Predictions of a model fitted to DFT (not first-principles results):

Br$_{21}$Cs$_6$In$_3$Sr$_5$Te$_3$Tl (P$\bar{1}$, #2), (1$\bar{1}$0) surface plane / ML-r2SCAN+rVV10 / surface energy γ: 0.24 J m⁻²
MgZn4O5 (Cmc21), (010) surface / ML-r²SCAN / surface energy γ: 1.18 J m⁻²
Fm-3m Ag(100) on R-3m TlBiTe2(10-14) / ML-r2SCAN+rVV10 with HSE06 band edges (remark: this method failed a lab check) / Φ$_{Bn}$: -0.42 eV
Ag$_2$Cd$_2$Cu$_2$GeSe$_8$Si (I$\bar{4}$, #82), point defect $\mathrm{H_{i}}$ / ML-HSE06 (remark: further charges may be stable) / (1+/0) donor level above the valence band: 0.99 eV
FeK$_4$Te$_3$ (P$\bar{6}$m2, #187) / ML-r2SCAN and PBEsol+U / electronic dielectric constant: 4.67
BiCrO$_6$Te (P$\bar{3}$1c, #163), at T = 300 K / ML-r2SCAN+U / κ$_L$ (isotopically pure): 6.4 W/m·K
MgSi on amorphous HfSiO4 / ML-r²SCAN (remark: a learned potential made the glass) / W$_{sep}$ (unrelaxed): 1.72 J m⁻²
Al$_3$Ca$_3$NbO$_{14}$Zr$_2$ (P321, #150), diffusion of interstitial Ca, ion charge: 2, path: the easiest / ML-r2SCAN on a learned potential's paths / activation barrier for hopping: 0.46 eV